Estimates, from a fitted model

Columns: ML-estimated band-gap energy [eV]; ML-estimated bulk modulus K [GPa]; ML-estimated thermal conductivity [W/(m K)]; ML-estimated Debye temperature θ_D [K]
Si3H4O2N5SCl | 4.23 20 2.25 348
Dy0.8Lu0.2VO4 | 3.65 130 6.8 413
K2InGaTe4 | 1.65 19 0.83 157
Cu0.675Ga0.5952In0.0248Ge0.365S2 | 2.28 64 1.87 321
Dy0.95Ce0.05ClO | 5.65 90 3.05 312
Yb2Ti1.8Ge0.2O7 [Fd-3m, cubic] | 3.60 200 2.76 522
Si0.25TePb0.75 | 0.61 33 0.86 156
NaYb0.12La1.88TaO6 | 4.39 100 2.16 377
TlSbP1.2Ti0.8S7 | 1.68 22 0.70 202
CsAg0.06I0.94 | 5.48 12 0.75 119
Na0.06Li0.94OsF6 | 2.53 24 1.63 260
V6SnSe8 | 0.15 78 1.87 287
Tb2I4As16O25 | 3.00 29 1.71 240
K2NaS3.8AgSe0.2 | 2.10 23 0.68 226
Dy3Al0.5Si0.9Hf0.1S7 | 2.51 74 1.02 305
Cd0.03Cu2.97N | 1.27 110 5.4 318